Surrogate-model predictions

With ML-predicted r2SCAN+rVV10, we obtain for a cubic LaRh2(111)/orthorhombic Pd3B(010) stack a separation work of 3.48 J/m^2.
With ML-predicted r2SCAN+rVV10, we obtain for an orthorhombic Mo2C(101)/palmierite-type Ba3V2O8(01-15) stack (remark: this method failed a lab check: work of separation) a separation work of 1.59 J/m^2.